# Neural-network predictions for known or invented materials (not simulated directly)

* (Ta2O5)0.731(Y2O3)0.083(HfO2)0.148(Lu2O3)0.037 glass: ML-r2SCAN with HSE06's shift (remark: a learned potential made the glass; this method failed a lab check) predicted Tauc gap 4.73 eV
* (ZrO2)0.8(BaO)0.1(TiO2)0.1 glass: ML-r2SCAN with HSE06's shift (remark: a learned potential made the glass; this method failed a lab check) predicted Tauc gap 4.68 eV
* amorphous Si76Cu24 oxynitride with 63% N: ML-r2SCAN with HSE06's shift (remark: a learned potential made the glass; this method failed a lab check) predicted Tauc gap 3.95 eV
* Nb0.56Y0.44O0.746N0.876 glass: ML-r2SCAN with HSE06's shift (remark: a learned potential made the glass; this method failed a lab check) predicted Tauc gap 3.04 eV
* Si0.96Ca0.04O0.638N0.881 glass: ML-r2SCAN with HSE06's shift (remark: a learned potential made the glass; this method failed a lab check) predicted Tauc gap 4.98 eV
* (SiO2)0.58(P2O5)0.235(TiO2)0.185 glass: ML-r2SCAN with HSE06's shift (remark: a learned potential made the glass; this method failed a lab check) predicted Tauc gap 4.47 eV
* Ge60Te13Se8S19 glass (at.%): ML-r2SCAN with HSE06's shift (remark: a learned potential made the glass; this method failed a lab check) predicted Tauc gap 0.46 eV
* amorphous Al76Hf14Zr7La3 oxide: ML-r2SCAN with HSE06's shift (remark: a learned potential made the glass; this method failed a lab check) predicted Tauc gap 5.83 eV
* amorphous Zr46Mo29Y25 oxide: ML-r2SCAN with HSE06's shift (remark: a learned potential made the glass; this method failed a lab check) predicted Tauc gap 4.06 eV
* In28Se72 glass (at.%): ML-r2SCAN with HSE06's shift (remark: a learned potential made the glass; this method failed a lab check) predicted Tauc gap 1.31 eV
* (HfO2)0.671(Y2O3)0.219(Al2O3)0.071(TiO2)0.039 glass: ML-r2SCAN with HSE06's shift (remark: a learned potential made the glass; this method failed a lab check) predicted Tauc gap 4.84 eV
* (La2O3)0.491(P2O5)0.295(PbO)0.214 glass: ML-r2SCAN with HSE06's shift (remark: a learned potential made the glass; this method failed a lab check) predicted Tauc gap 4.72 eV